Surrogate-model predictions

Within estimated HSE06, a pair made of a Li atom occupying a Si lattice site and interstitial F in alpha-quartz SiO<sub>2</sub> is found to have a binding energy (positive if they attract) (Li_Si(+1) + F_i(+1) → Li_Si–F_i(+2)) of 1.55 eV. Within surrogate HSE06, K on In's site next to Zn on In's site in bixbyite In2O3 [Ia-3] is found to have a binding energy (positive if they attract) (K_In(0) + Zn_In(0) → K_In–Zn_In(0)) of 1.36 eV. A pair made of a Sr atom occupying a B lattice site and a vacancy on the N sublattice in hexagonal BN was studied in ML-predicted HSE06, where its binding energy (positive if they attract) (between neutral defects) equals 6.53 eV. Diffusion of interstitial Pd in HfO<sub>2</sub> [No. 29] (polar orthorhombic, charge state 0) was studied in surrogate HSE06, where its migration barrier equals 1.11 eV. A pair made of a Ga atom occupying an Al lattice site and interstitial Co in wurtzite AlN was studied in estimated HSE06, where its binding energy (positive if they attract) (Ga_Al(0) + Co_i(0) → Ga_Al–Co_i(0)) equals 0.16 eV. A pair made of an As atom occupying an O lattice site and a Cd atom occupying a Ga lattice site in InGaZnO<sub>4</sub> [No. 10] (ordered alloy) was studied in estimated HSE06, where its binding energy (positive if they attract) (Fermi level at mid-gap) equals 1.22 eV. A pair made of a F atom occupying an O lattice site and a Zn atom occupying an Al lattice site in theta-Al<sub>2</sub>O<sub>3</sub> was studied in ML-estimated HSE06 (remark: shallow levels aren't counted), where its transition level above valence band (+1/0) equals 0.34 eV. In on Ge's site next to a vacancy of Ge in rutile GeO2 [P42/mnm] was studied in ML-HSE06, where its binding energy (positive if they attract) (In_Ge(-1) + v_Ge(-2) → In_Ge–v_Ge(-3)) equals -0.04 eV. A pair made of a Na atom occupying a Sn lattice site and a Zr atom occupying a Sn lattice site in romarchite (SnO) was studied in ML-estimated HSE06, where its binding energy (positive if they attract) (Na_Sn(-1) + Zr_Sn(0) + h⁺ → Na_Sn–Zr_Sn(0)) equals 0.1 eV. Diffusion of interstitial Ge in YF<sub>3</sub> [No. 62] (orthorhombic, charge state +4) was studied in estimated r2SCAN, where its migration barrier equals 2.08 eV. Within ML-HSE06, a pair made of an O atom occupying an As lattice site and a Se atom occupying an As lattice site in zincblende GaAs [No. 216] is found to have a binding energy (positive if they attract) (O_As(-1) + Se_As(+1) → O_As–Se_As(0)) of 0.71 eV. Within estimated HSE06, a pair made of a F atom occupying an O lattice site and interstitial Cr in Si<sub>2</sub>N<sub>2</sub>O [No. 36] (remark: shallow levels aren't counted) is found to have a transition level above valence band (-1/-2) of 6.52 eV. A pair made of an In atom occupying a Zn lattice site and a Re atom occupying a Zn lattice site in wurtzite ZnO was studied in estimated HSE06 (remark: shallow levels aren't counted), where its transition level above valence band (+3/+2) equals 1.52 eV. Within surrogate HSE06, a pair made of an In atom occupying a C lattice site and a native C interstitial in 4H-SiC is found to have a binding energy (positive if they attract) (between neutral defects) of 1.76 eV. A pair made of a Mg atom occupying a Sc lattice site and a Sb atom occupying a Sc lattice site in bixbyite Sc<sub>2</sub>O<sub>3</sub> was studied in ML-HSE06, where its binding energy (positive if they attract) (Fermi level at mid-gap) equals 0.63 eV. Cl on Se's site next to Mg on Zn's site in zinc-blende ZnSe [F-43m] was studied in ML-estimated HSE06, where its binding energy (positive if they attract) (Cl_Se(+1) + Mg_Zn(0) → Cl_Se–Mg_Zn(+1)) equals 0.25 eV. A pair made of an As atom occupying an O lattice site and a Ta atom occupying a La lattice site in hexagonal La<sub>2</sub>O<sub>3</sub> [No. 164] was studied in ML-HSE06 (remark: shallow levels aren't counted), where its transition level above valence band (-1/-3) equals 5.13 eV. Diffusion of interstitial H in MoS<sub>2</sub> [No. 194] (bulk 2H, charge state -1) was studied in ML-predicted HSE06, where its migration barrier equals 0.74 eV. Within estimated HSE06, a pair made of a Ge atom occupying a Ce lattice site and a Zn atom occupying a Ce lattice site in ceria (CeO<sub>2</sub>) [No. 225] is found to have a binding energy (positive if they attract) (Ge_Ce(+1) + Zn_Ce(+1) → Ge_Ce–Zn_Ce(+2)) of 0.63 eV. A pair made of a Sn atom occupying a Zr lattice site and a Sr atom occupying a Zr lattice site in baddeleyite (ZrO<sub>2</sub>) was studied in ML-predicted HSE06, where its binding energy (positive if they attract) (Sn_Zr(0) + Sr_Zr(0) → Sn_Zr–Sr_Zr(0)) equals 0.52 eV. A pair made of a substitutional In dopant and a substitutional Zn dopant in alpha-Ge was studied in surrogate HSE06, where its binding energy (positive if they attract) (Fermi level at the conduction band's bottom) equals -0.88 eV. Au on Si's site next to Zn on Si's site in diamond cubic Si [Fd-3m] was studied in estimated HSE06, where its binding energy (positive if they attract) (Fermi level at mid-gap) equals 1.61 eV. Diffusion of interstitial Cr in BAs [No. 216] (zinc-blende, charge state +3) was studied in surrogate r2SCAN, where its migration barrier equals 2.48 eV. Within estimated HSE06, a pair made of a Sc atom occupying a Sn lattice site and an Y atom occupying a Sn lattice site in tetragonal rutile SnO<sub>2</sub> is found to have a binding energy (positive if they attract) (Sc_Sn(+1) + Y_Sn(0) → Sc_Sn–Y_Sn(+1)) of 1.2 eV.